Output of a DFT surrogate for real and hypothetical materials.

With ML-r²SCAN, we obtain for Hf5OB2 [I4/mcm] a perceptual lightness L* of 73.5.

With ML-r2SCAN+rVV10, we obtain for InNa2Pt2 [Imma] a width of the hyperbolic frequency range of 0.000 eV.